Surrogate-model predictions

α-Al2O3 (space group R-3c), extra Na atom between lattice sites next to one Cl atom in place of a host O atom by ML-predicted HSE06 (remark: shallow levels aren't counted) → transition level above valence band (+2/0) 6.95 eV
Cu2O (space group Pn-3m), interstitial Pt diffusion, cuprite, charge +2 by ML-predicted r2SCAN → migration barrier 1.17 eV
germanium, single S atom replacing Ge and Be at an interstitial site on neighbouring sites by ML-HSE06 → neutral-state association energy 1.43 eV
wurtzite ZnO, nearest-neighbor pair of interstitial Zn and substitutional Ca on the Zn sublattice by surrogate HSE06 → binding energy (positive if they attract) (Ca_Zn(0) + Zn_i(+2) → Ca_Zn–Zn_i(+2)) 0.46 eV
cubic Sc2O3 (space group Ia-3), Y on the Sc sublattice in the first coordination shell of an extra N atom between lattice sites by surrogate HSE06 → energy released by the reaction Y_Sc(0) + N_i(0) → Y_Sc–N_i(0) 0.22 eV
monoclinic HfO2 (space group P21/c), N atom occupying an O site paired with substitutional Sn on the Hf sublattice by ML-estimated HSE06 (remark: shallow levels aren't counted) → thermodynamic -1/-3 level above the valence band 4.99 eV
4H-SiC (space group P63mc), Ba at a C site paired with a C vacancy by estimated HSE06 (remark: shallow levels aren't counted) → -1/-2 ionization level above the VBM 2.67 eV
SnO (space group P4/nmm), vacancy-assisted C on O sites (with V_O), q = +2, tetragonal by ML-r2SCAN → rate-limiting migration barrier 1.85 eV
alpha-quartz SiO2, Zn on Si's site next to Zr on Si's site by ML-HSE06 → binding energy for Zn_Si(+1) + Zr_Si(0) → Zn_Si–Zr_Si(+1) 0.58 eV
GaN (space group P63mc), interstitial Lu atom in charge state +3, wurtzite by ML-estimated HSE06 → hopping barrier for long-range diffusion 1.61 eV
β-Ga2O3, one Sn atom in place of a host Ga atom with N substituting for O as its nearest neighbour by surrogate HSE06 → binding energy evaluated at the host's own trapped hole's level -2.04 eV
zinc-blende ZnTe, +1 state of the interstitial Ru atom by ML-estimated r2SCAN → rate-limiting migration barrier 0.73 eV